Surrogate-model predictions:

Within ML-r2SCAN, the (11-20) surface of InAlP2 in R3m is found to have an ionization potential of 5.66 eV.

Within ML-r2SCAN, the ZnGa2Se2S2(01-2) surface in P1 is found to have an ionization potential of 6.17 eV.

The (010) surface of SiNF in Pca21 was studied in ML-r²SCAN+rVV10, where its ionization potential equals 8.79 eV.

Within ML-r2SCAN, the BaSc2Se4(102) surface in Pnma is found to have an ionization potential of 5.22 eV.